Properties predicted by machine learning (not simulated directly)

With an ML model of the study of a defect (r²SCAN, against HSE06's band edges, with one trapped carrier's self-interaction removed), we obtain for Po_As in xenotime-type dysprosium orthoarsenate (remark: further charges may be stable) a defect's formation energy in mid-gap, under the growth that favours it of 2.72 eV.
Calculations on Rb₆Y₇Sc₂Re₃N₁₈ (P1̄) with ML-r2SCAN yield a bulk modulus of 83 GPa.
With ML-DD-r²SCANH with spin-orbit coupling, we obtain for Ba₆Bi₄O (P4/mnc) an estimated band gap of 0.66 eV.
Calculations on Mn₂Cu₃Bi₄Te₂Cl₂O₁₄ (Pmmn) with ML-r²SCAN+rVV10 yield a hole mass of 5.9 m_e.